Surrogate-model predictions for materials that may not exist.

At the ML-r²SCAN level, Cu2YF8 in C2/m shows a plasma frequency of 1.4 eV.
According to ML-r²SCAN, LaYNi4 in Amm2 has a plasma frequency of 2.6 eV.
According to ML-r²SCAN, PtCuZn2 in P-4m2 has a plasma frequency of 7.6 eV.
At the ML-r²SCAN level, Rb3MgF6 in I4/m shows a plasma frequency of 0.6 eV.
At the ML-r²SCAN level, HfGaAlSi in Cmmm shows a plasma frequency of 5.4 eV.
According to ML-r²SCAN+rVV10, Ba8Rh3N in R-3m has a plasma frequency of 2.1 eV.
According to ML-r²SCAN, La2InPt4Sb3 in P-4m2 has a plasma frequency of 4.0 eV.
According to ML-r²SCAN, Sm5Ir2Tl in I4/mcm has a plasma frequency of 2.3 eV.
According to ML-r²SCAN, Y4MnCo3Ge4 in P-6m2 has a plasma frequency of 2.1 eV.
At the ML-r²SCAN level, Al4Zn3Cu2Sn5Rh10 in P21 shows a plasma frequency of 3.3 eV.
At the ML-r²SCAN level, Ca6Hg5Pd45Cl4 in I-42d shows a plasma frequency of 2.3 eV.
At the ML-r²SCAN level, LiCeMnNb in I-4m2 shows a plasma frequency of 2.4 eV.
According to ML-r²SCAN, YZrSc8Sb12 in C2221 has a plasma frequency of 3.0 eV.
At the ML-r²SCAN level, Mn2Pd8Sb in Ama2 shows a plasma frequency of 3.3 eV.
According to ML-r²SCAN, La8Rh3RuO16 in I-4 has a plasma frequency of 1.1 eV.
At the ML-r²SCAN level, Ba3PtIn3Ga2 in P-62m shows a plasma frequency of 3.1 eV.
According to ML-r²SCAN, VCr3Ni12 in P4/mmm has a plasma frequency of 3.1 eV.
At the ML-r²SCAN level, Y12MgCo6 in Im-3 shows a plasma frequency of 1.4 eV.
At the ML-r²SCAN level, UPu4S10 in R3m shows a plasma frequency of 0.5 eV.
At the ML-r²SCAN level, ordered In0.5Ga0.5Pd in R-3m shows a plasma frequency of 7.0 eV.
According to ML-r²SCAN, Rh4Zn7Ge6 in Im-3m has a plasma frequency of 3.5 eV.
At the ML-r²SCAN level, Ni5Rh2Bi2 in C2/m shows a plasma frequency of 3.2 eV.
According to ML-r²SCAN, Cr2SiNi8Ge in P63/mmc has a plasma frequency of 2.3 eV.
According to ML-r²SCAN, La2CuSn2 in P4/mbm has a plasma frequency of 2.5 eV.
According to ML-r²SCAN, Sc2RbSb in P3m1 has a plasma frequency of 1.6 eV.
At the ML-r²SCAN level, ScFeMnIr in F-43m shows a plasma frequency of 3.4 eV.
According to ML-r²SCAN, TiNi16 in Cmcm has a plasma frequency of 4.0 eV.
At the ML-r²SCAN+rVV10 level, Ba12As2Pt2N in P21/m shows a plasma frequency of 1.1 eV.
At the ML-r²SCAN level, Y2ZrNi3Si3 in Pm shows a plasma frequency of 2.9 eV.
According to ML-r²SCAN, ZrMgGa2 in Fm-3m has a plasma frequency of 5.6 eV.
According to ML-r²SCAN, MnOs2Pd10Au5 in P21/m has a plasma frequency of 3.3 eV.
According to ML-r²SCAN, Sr2Ag3Zn4Al in P-4m2 has a plasma frequency of 5.1 eV.